Estimated by a model fitted to DFT

With surrogate r2SCAN+rVV10, we obtain for RhSi(110)/RuSb$_2$(110) (remark: this method failed a lab check: work of separation) a work of interfacial separation of 1.8 J m-2.
With surrogate r2SCAN+rVV10, we obtain for Nb$_2$AlC(0001)/YbIn(100) a work of interfacial separation of 3.3 J m-2.
With surrogate r2SCAN+rVV10, we obtain for Cu$_2$ZnSnS$_4$(001)/Ga$_2$AsP(001) [zincblende (100)] a work of interfacial separation of 1.7 J m-2.
With surrogate r2SCAN+rVV10, we obtain for the K(110)/IrO$_2$(100) interface (remark: this method has passed no lab check, and failed one on pairs that react) a work of separation (WoS) of 2.2 J m-2.
Calculations on LaS(100)/MoP(0001) with surrogate r2SCAN+rVV10 yield a work of interfacial separation of 2.7 J m-2.
With surrogate r2SCAN+rVV10, we obtain for BeTe(111)B/AgScSe$_2$(0001) a work of interfacial separation of 1.1 J m-2.
With surrogate r2SCAN+rVV10, we obtain for cubic CdSe(110)/MgB$_4$(101) a work of interfacial separation of 1.4 J m-2.
With surrogate r2SCAN+rVV10, we obtain for the Sr(111)/Pd-terminated PdCoO$_2$(0001) interface (remark: this method has passed no lab check, and failed one on pairs that react) a work of separation (WoS) of 2.9 J m-2.
Calculations on Fd-3m LiGa(110) on Cc Cu2SiSe3(010) with surrogate r2SCAN+rVV10 (remark: this method failed a lab check: work of separation) yield a work of interfacial separation of 1.2 J m-2.
With surrogate r2SCAN+rVV10, we obtain for Pm-3m Na3OCl(100) on P4/nmm NaMgAs(001) a work of interfacial separation of 1 J m-2.
With surrogate r2SCAN+rVV10, we obtain for YF$_3$(010)/ZnSe$_2$(100) a work of interfacial separation of 0.3 J m-2.
Calculations on Pbam PbZrO3(001) on R-3m LaCuO2(01-12) with surrogate r2SCAN+rVV10 yield a work of interfacial separation of 1.3 J m-2.
Calculations on Na(100)/Hf$_2$Si(001) with surrogate r2SCAN+rVV10 yield a work of interfacial separation of 1.2 J m-2.
Calculations on HfRu(111)/Pd$_3$Te$_2$(021) with surrogate r2SCAN+rVV10 yield a work of interfacial separation of 3.6 J m-2.
With surrogate r2SCAN+rVV10, we obtain for ZrSiSe(001)/HfSi$_2$(010) a work of interfacial separation of 2.1 J m-2.
With surrogate r2SCAN+rVV10, we obtain for Pm-3m PaIr3(100) on Pm-3m TmTl(100) a work of interfacial separation of 4.5 J m-2.